lithium(100)/HoHg(100) | ML-r²SCAN+rVV10 (remark: this method failed a lab check) | work of separation: 1.63 J m⁻²
AgCu$_{2}$PS$_{4}$(010)/gallium arsenide (110) | ML-r²SCAN+rVV10 (remark: this method failed a lab check) | work of separation: 0.46 J m⁻²
zirconium monosilicide (001)/platinum(111) | ML-r²SCAN+rVV10 (remark: this method failed a lab check) | work of separation: 4.67 J m⁻²
titanium trialuminide (101)/gold(100), fit 2 | ML-r²SCAN+rVV10 (remark: this method failed a lab check) | work of separation: 3.60 J m⁻²
Pm-3m Ti3AlN(110) on P42/nmc ZrO2(100) | ML-r²SCAN+rVV10 (remark: this method failed a lab check) | work of separation: 2.93 J m⁻²
V$_{2}$B$_{3}$(111)/cadmium telluride (110), fit 2 | ML-r²SCAN+rVV10 (remark: this method failed a lab check) | work of separation: 1.11 J m⁻²
Fd-3m LaNi2(111) on Pmn21 AgCu2PS4(110), fit 4 | ML-r²SCAN+rVV10 (remark: this method failed a lab check) | work of separation: 2.49 J m⁻²
Fm-3m K2PtCl6(110) on R-3c Al2O3(01-12) | ML-r²SCAN+rVV10 (remark: this method failed a lab check) | work of separation: 0.35 J m⁻²
titanium nitride (100)/CoGa$_{3}$(111) | ML-r²SCAN+rVV10 (remark: this method failed a lab check) | work of separation: 1.56 J m⁻²
Pd$_{4}$Se(001)/lanthanum oxyorthosilicate (10$\bar{1}$) | ML-r²SCAN+rVV10 (remark: this method failed a lab check) | work of separation: 1.22 J m⁻²
strontium metaniobate (010)/zinc antimonate (100) | ML-r²SCAN+rVV10 (remark: this method failed a lab check) | work of separation: 1.41 J m⁻²
Fd-3m LaRu2(111) on I4/mmm Ba2ZnN2(001) | ML-r²SCAN+rVV10 (remark: this method failed a lab check) | work of separation: 1.84 J m⁻²
copper germanide (100)/copper aluminum diselenide (110) | ML-r²SCAN+rVV10 (remark: this method failed a lab check) | work of separation: 0.92 J m⁻²
zinc telluride (110)/AlInN$_{2}$(010) [wurtzite (10-10)] | ML-r²SCAN+rVV10 (remark: this method failed a lab check) | work of separation: 1.09 J m⁻²
lanthanum oxytelluride (103)/aluminum antimonide (111)A, fit 3 | ML-r²SCAN+rVV10 (remark: this method failed a lab check) | work of separation: 1.16 J m⁻²
titanium trialuminide (001)/aluminum tetraoxycarbide (010) | ML-r²SCAN+rVV10 (remark: this method failed a lab check) | work of separation: 1.51 J m⁻²
gallium phosphide (110)/barium metaniobate (021) | ML-r²SCAN+rVV10 (remark: this method failed a lab check) | work of separation: 0.65 J m⁻²
magnesium(0001)/AlGaN$_{2}$(100) [wurtzite (11-20)] | ML-r²SCAN+rVV10 (remark: this method failed a lab check) | work of separation: 1.70 J m⁻²
ditungsten carbide (101)/rubidium calcium fluoride (100) | ML-r²SCAN+rVV10 (remark: this method failed a lab check) | work of separation: 1.15 J m⁻²
cadmium oxide (100)/selenium(10$\bar{1}$0) | ML-r²SCAN+rVV10 (remark: this method failed a lab check) | work of separation: 0.43 J m⁻²
HfRu(111)/tantalum diboride (0001) | ML-r²SCAN+rVV10 (remark: this method failed a lab check) | work of separation: 5.22 J m⁻²
rhombohedral copper aluminum oxide (01$\bar{1}$2)/beryllium selenide (100) | ML-r²SCAN+rVV10 (remark: this method failed a lab check) | work of separation: 0.93 J m⁻²
4H SiC(11-20) on Fd-3m TiW(110) [bcc (110)], fit 2 | ML-r²SCAN+rVV10 (remark: this method failed a lab check) | work of separation: 4.64 J m⁻²
indium monoselenide (0001) (P6$_{3}$/mmc)/AgScSe$_{2}$(10$\bar{1}$2) | ML-r²SCAN+rVV10 (remark: this method failed a lab check) | work of separation: 0.31 J m⁻²
Pnnm CaBr2(010) on P-3m1 BaMg2P2(10-11) | ML-r²SCAN+rVV10 (remark: this method failed a lab check) | work of separation: 0.36 J m⁻²
zirconium nitride (100)/titanium disilicide (001) (Cmcm), fit 4 | ML-r²SCAN+rVV10 (remark: this method failed a lab check) | work of separation: 1.92 J m⁻²
platinum silicide (100)/silver(110) | ML-r²SCAN+rVV10 (remark: this method failed a lab check) | work of separation: 2.39 J m⁻²
Pm-3m YbIn(110) on Fm-3m Cu(111), fit 2 | ML-r²SCAN+rVV10 (remark: this method failed a lab check) | work of separation: 2.50 J m⁻²
P31c Ge3N4(10-10) on P-4m2 Ga2AsP(100) [zincblende (110)] | ML-r²SCAN+rVV10 (remark: this method failed a lab check) | work of separation: 1.66 J m⁻²
silicon(100)/Gd$_{3}$BiO$_{3}$(20$\bar{1}$), fit 2 | ML-r²SCAN+rVV10 (remark: this method failed a lab check) | work of separation: 1.63 J m⁻²
Ag$_{2}$SiS$_{3}$(001)/magnesium orthogermanate (110) | ML-r²SCAN+rVV10 (remark: this method failed a lab check) | work of separation: 0.92 J m⁻²
HgCdTe$_{2}$(001) [zincblende (100)]/MgO$_{2}$H$_{2}$(0001) | ML-r²SCAN+rVV10 (remark: this method failed a lab check) | work of separation: 0.22 J m⁻²